Values estimated by a neural network for possibly hypothetical materials.

| Compound | Space group | Method | Conduction-band effective mass along c [m0] |
|---|---|---|---|
| Fr2KH3 | Immm | ML-r²SCAN+rVV10 | 0.49 |
| Ca2Ta2O7 | Imma | ML-DFT-r2SCAN | 0.90 |
| LiReO5As | Pnma | ML-DFT-r2SCAN | 1.61 |
| Li6OCl4 | R-3c | ML-r²SCAN+rVV10 | 0.52 |
| RaGaAtO6 | P312 | ML-r²SCAN+U | 0.67 |
| AuFr2ICl6 | I4/mmm | ML-r²SCAN+rVV10 | 0.42 |
| TaPrO4 | I41/amd | ML-DFT-r2SCAN | 0.84 |
| BiMn2Li2SbBr12 | I4/mmm | ML-r²SCAN+rVV10 | 3.4 |
| ScCuSnTeS3 | P212121 | ML-DFT-r2SCAN | 0.68 |
| ZrNI | R-3m | ML-r²SCAN+rVV10 | 2.55 |
| LiGaGeTeSe3 | C2/c | ML-r²SCAN+rVV10 | 0.52 |
| GdBa2SbO6 | R-3 | ML-DFT-r2SCAN | 0.52 |
| AlLaTe3 | Pnma | ML-r²SCAN+rVV10 | 0.87 |
| PtK8I3Br4Cl3 | P21 | ML-r²SCAN+rVV10 | 3.0 |
| YFe3(AlO3)4 | R32 | ML-r²SCAN+U | 22.4 |
| BeBa2BN3 | P4/mmm | ML-DFT-r2SCAN | 0.71 |
| BaMg4O5 | Immm | ML-r²SCAN+rVV10 | 0.78 |
| MoSnSr2O6 | P4/ncc | ML-r²SCAN+rVV10 | 6.2 |
| MnHC2O7 | P21/c | ML-r²SCAN+U | 4.6 |
| CsCuNbS4 | I4/mcm | ML-r²SCAN+rVV10 | 3.8 |
| Zn2Ga2TeS4 | Fdd2 | ML-r²SCAN+rVV10 | 0.239 |
| PaFrBr4 | C2/m | ML-r²SCAN+rVV10 | 0.72 |
| SrWO2F4 | P2/c | ML-DFT-r2SCAN | 6.4 |
| Mo10Nd2La3K5O40 | R3 | ML-DFT-r2SCAN | 7.8 |